MgCl2(0001)/AlO2H(100) heterojunction by ML-r2SCAN+rVV10 with HSE06 band edges -> valence band discontinuity ΔEv (positive if higher in the film) -1.11 eV
BiScO3/Ba0.5Ca0.5Zr0.25Hf0.75O3 grown on NdScO3(001) by an ML model of a dielectric-dependent hybrid + SOC (remark: this method failed a lab check) -> valence band discontinuity ΔEv (positive if higher in the first layer) 1.33 eV
amorphous NbAsSe (atomic ratio Nb:As:Se = 42:31:27) by ML-r2SCAN+rVV10 (remark: a learned potential made the glass) -> formation energy per atom (E_form) -0.53 eV atom⁻¹
In2SbSe2 (P-3m1), (11-20) surface by ML-r2SCAN+rVV10 -> ionization energy 5.01 eV